A fitted model's guesses for real and hypothetical materials.

When MgCoF4 (space group #109) (at 300 K) is calculated with ML-r2SCAN+U, the constant-volume heat capacity is 3.04 MJ/(m³ K).

When Na3CoH6 (space group #62) (at 300 K) is calculated with ML-DFT (r2SCAN), the constant-volume heat capacity is 2.16 MJ/(m³ K).

When BaZnOSe (space group #36) (at 300 K) is calculated with ML-DFT (r2SCAN), the constant-volume heat capacity is 1.66 MJ/(m³ K).

We ran ML-DFT (r2SCAN) on GaBiO3 (space group Pnma) (at 300 K) and found that its constant-volume heat capacity is 2.89 MJ/(m³ K).

We ran ML-r2SCAN+rVV10 on RbCuS (space group #63) (at 300 K) and found that its constant-volume heat capacity is 1.30 MJ/(m³ K).

When SrRu2O6 (space group Pnma) (at 300 K) is calculated with ML-DFT (r2SCAN), the constant-volume heat capacity is 2.64 MJ/(m³ K).

We ran ML-DFT (r2SCAN) on Ba3La2Sb4 (space group R3) (at 300 K) and found that its constant-volume heat capacity is 1.03 MJ/(m³ K).

When YCu2ScS4 (space group #10) (at 300 K) is calculated with ML-DFT (r2SCAN), the constant-volume heat capacity is 1.94 MJ/(m³ K).

When Cs4BaGaSe6 (space group Cc) (at 300 K) is calculated with ML-r2SCAN+rVV10, the constant-volume heat capacity is 1.07 MJ/(m³ K).

We ran ML-DFT (r2SCAN) on Li9Zn2CdCu6Si3S3 (space group #9) (at 300 K) and found that its constant-volume heat capacity is 2.58 MJ/(m³ K).

We ran ML-DFT (r2SCAN) on BaGeS2 (space group #6) (at 300 K) and found that its constant-volume heat capacity is 1.47 MJ/(m³ K).

When Ce2Ac2O7 (space group Fd-3m) (at 300 K) is calculated with ML-DFT (r2SCAN), the constant-volume heat capacity is 2.12 MJ/(m³ K).

When Rb2LiMnO4 (space group P63/mmc) (at 300 K) is calculated with ML-r2SCAN+U, the constant-volume heat capacity is 2.03 MJ/(m³ K).

When BaMnSeO6 (space group P312) (at 300 K) is calculated with ML-r2SCAN+U, the constant-volume heat capacity is 2.18 MJ/(m³ K).

We ran ML-r2SCAN+rVV10 on Rb2S2 (space group #71) (at 300 K) and found that its constant-volume heat capacity is 1.07 MJ/(m³ K).

When Mg2BaO3 (space group #71) (at 300 K) is calculated with ML-DFT (r2SCAN), the constant-volume heat capacity is 2.56 MJ/(m³ K).